Estimates, from a fitted model

# ML-estimated fundamental band gap [electron volts]; ML-estimated bulk modulus B [GPa]
ErZn0.9Mg0.1AsO: 1.77 91
DyHSe$_2$: 2.27 38.7
Pnma RbCuBr3: 1.79 14.7
Mo$_{0.1}$W$_{0.9}$O$_2$: 1.03 261
CsH$_3$(TeO$_3$)$_2$: 4.09 20.9
RbAu0.8Tl0.2I3: 1.22 12.7
CuAl$_3$As$_2$Se$_2$: 2.14 72
Sb$_2$Ge$_{0.9}$Sn$_{0.1}$Se$_4$: 0.77 39.2
Mn$_{2.3}$Co$_{0.7}$TeS$_6$: 1.16 48.9
CsSnCl$_{0.16}$I$_{2.84}$: 1.27 14.7
Cs$_2$SnICl$_5$: 3.15 10.7
Sr$_{2.673}$La$_{1.2}$Cu$_{0.027}$IrO$_{7.35}$: 1.09 120
Cs4CdCl6: 5.46 14.5
Ta(NH$_3$)$_3$Br$_5$ (P2$_1$/c, #14): 2.75 12.1
Mn$_2$Ti$_{0.9}$Mo$_{0.1}$Se$_6$: 0.74 40.2
Ta$_{0.99}$Nb$_{0.01}$Cu$_3$S$_4$ (P-43m, #215): 2.80 45.6
BaBiBSe$_4$: 1.70 23.0
CN$_{0.96}$O$_{0.04}$: 3.95 179
Ba2MnAg1.395Cl0.465Se2O2: 1.05 59
C2/c Na2LuC1.5Si0.5O6F: 6.22 75
Ba3Er2(PSe4)4: 2.17 29.3
ordered K$_{1.5}$Na$_{0.5}$SnO$_3$ (C2/c, #15): 3.76 58
Eu$_{0.95}$Ca$_{0.05}$O (Fm-3m, #225): 1.15 106
FeClSe$_{0.1}$O$_{0.9}$: 2.46 35.9
Ag2SnAs2Se6: 1.27 33.6
Zn$_{0.04}$Cd$_{0.96}$S: 2.46 61
Li$_{1.5}$H$_{0.5}$O: 6.33 22.4
AlP$_{0.95}$Si$_{0.05}$: 2.38 88
rubidium magnesium iodide (RbMgI$_3$): 4.56 14.6
SrHfAs1.6P0.4O8: 4.96 68
CsPbI$_{0.8}$Br$_{2.2}$ (Pnma, #62): 2.22 14.1
Fe$_{2.6}$Ga$_{0.4}$O$_4$: 1.78 189